Estimated by a model fitted to DFT

Q: What does ML-estimated HSE06 give for the Li_i defect as a nearest neighbour of one P atom in place of a host Si atom in 4H-SiC?
A: The pair binding energy at total charge 0 is 0.97 eV.

Task: estimate the ML-estimated HSE06 result for a complex of a single Y atom replacing In and one P atom in place of a host In atom at nearest-neighbour separation in zinc-blende InP (F-43m).
Answer: binding energy when E_F lies at mid-gap 0.13 eV

Q: What does ML-predicted HSE06 give for substitutional Si on the Al site as a nearest neighbour of substitutional Sn on the Al site in wurtzite AlN?
A: The binding energy evaluated at mid-gap is -0.5 eV.

Task: estimate the estimated HSE06 result for an extra C atom between lattice sites as a nearest neighbour of the Re_Al substitutional defect in α-Al2O3.
Answer: binding energy (positive if they attract) (Re_Al(0) + C_i(0) → Re_Al–C_i(0)) 2.1 eV